Learned estimates of DFT results for materials that may not exist (not simulated directly).

When the NbMo/Al2O3 interface is calculated with ML-r2SCAN meta-GGA (remark: a learned potential made the glass), the work of adhesion Wad for rigid separation is 2.5 J m⁻².
We ran ML-r2SCAN meta-GGA on the Ti3Ba/Al2O3 interface (remark: a learned potential made the glass) and found that its work of adhesion Wad for rigid separation is 2.2 J m⁻².
We ran ML-r2SCAN meta-GGA on the HfCd/HfO2 interface (remark: a learned potential made the glass) and found that its work of adhesion Wad for rigid separation is 1.9 J m⁻².
When the BaPt/ZrO2 interface is calculated with ML-r2SCAN meta-GGA (remark: a learned potential made the glass), the work of adhesion Wad for rigid separation is 2.0 J m⁻².
When the Ru3Tl/SiO2 interface is calculated with ML-r2SCAN meta-GGA (remark: a learned potential made the glass), the work of adhesion Wad for rigid separation is 0.2 J m⁻².
We ran ML-r2SCAN meta-GGA on the crystalline Nb3VN4/Al2O3 interface, interfacial oxygen 4.5 nm⁻² (remark: a learned potential made the glass) and found that its work of adhesion Wad for rigid separation is 3.3 J m⁻².
We ran ML-r2SCAN meta-GGA on the MgNb/Al2O3 interface (remark: a learned potential made the glass) and found that its work of adhesion Wad for rigid separation is 1.6 J m⁻².
When the RhIn/SiO2 interface is calculated with ML-r2SCAN meta-GGA (remark: a learned potential made the glass), the work of adhesion Wad for rigid separation is 0.1 J m⁻².
When the crystalline Ir3Ni/HfSiO4 interface is calculated with ML-r2SCAN meta-GGA (remark: a learned potential made the glass), the work of adhesion Wad for rigid separation is 0.8 J m⁻².
When the ScFe/HfO2 interface is calculated with ML-r2SCAN meta-GGA (remark: a learned potential made the glass), the work of adhesion Wad for rigid separation is 3.5 J m⁻².
We ran ML-r2SCAN meta-GGA on the largely disordered AlBa/Al2O3 interface, interfacial oxygen 2 nm⁻² (remark: a learned potential made the glass) and found that its work of adhesion Wad for rigid separation is 2.2 J m⁻².
When the crystalline Nb3Zr/Al2O3 interface is calculated with ML-r2SCAN meta-GGA (remark: a learned potential made the glass), the work of adhesion Wad for rigid separation is 3.3 J m⁻².
We ran ML-r2SCAN meta-GGA on the AlTa/SiO2 interface (remark: a learned potential made the glass) and found that its work of adhesion Wad for rigid separation is 1.0 J m⁻².
We ran ML-r2SCAN meta-GGA on the crystalline Ru3Ti/Al2O3 interface (remark: a learned potential made the glass) and found that its work of adhesion Wad for rigid separation is 2.6 J m⁻².
When the CuSi/ZrO2 interface, interfacial oxygen 2 nm⁻² is calculated with ML-r2SCAN meta-GGA (remark: a learned potential made the glass), the work of adhesion Wad for rigid separation is 2.5 J m⁻².
When the crystalline Zr3Pt/HfSiO4 interface, interfacial oxygen 7 nm⁻² is calculated with ML-r2SCAN meta-GGA (remark: a learned potential made the glass), the work of adhesion Wad for rigid separation is 2.4 J m⁻².
We ran ML-r2SCAN meta-GGA on the crystalline WTaN2/ZrO2 interface (remark: a learned potential made the glass) and found that its work of adhesion Wad for rigid separation is 1.4 J m⁻².
When the crystalline Mo3WN4/ZrO2 interface is calculated with ML-r2SCAN meta-GGA (remark: a learned potential made the glass), the work of adhesion Wad for rigid separation is 2.4 J m⁻².
We ran ML-r2SCAN meta-GGA on the crystalline WAlC2/Al2O3 interface (remark: a learned potential made the glass) and found that its work of adhesion Wad for rigid separation is 1.5 J m⁻².
We ran ML-r2SCAN meta-GGA on crystalline TaTiN2 on amorphous SiO2 (remark: a learned potential made the glass) and found that its work of adhesion Wad for rigid separation is 0.4 J m⁻².
When the crystalline Nb3TaN4/HfO2 interface is calculated with ML-r2SCAN meta-GGA (remark: a learned potential made the glass), the work of adhesion Wad for rigid separation is 1.9 J m⁻².
We ran ML-r2SCAN meta-GGA on largely disordered OsPb on amorphous Al2O3 (remark: a learned potential made the glass) and found that its work of adhesion Wad for rigid separation is 0.4 J m⁻².
We ran ML-r2SCAN meta-GGA on the Ti3Lu/HfO2 interface, interfacial oxygen 2 nm⁻² (remark: a learned potential made the glass) and found that its work of adhesion Wad for rigid separation is 4.2 J m⁻².
We ran ML-r2SCAN meta-GGA on the largely disordered MnMo/ZrO2 interface (remark: a learned potential made the glass) and found that its work of adhesion Wad for rigid separation is 3.2 J m⁻².